Crystal; Method; Remark; Predicted Tauc gap [eV]
melt-quenched amorphous 35Nb2O5·48.6HfO2·7.9La2O3·8.6SiO2; ML-r²SCAN with HSE06's shift; "a learned potential made the glass; this method failed a lab check"; 4.39
melt-quenched amorphous Ge21Si58Te21; ML-r²SCAN with HSE06's shift; "a learned potential made the glass; this method failed a lab check"; 0.83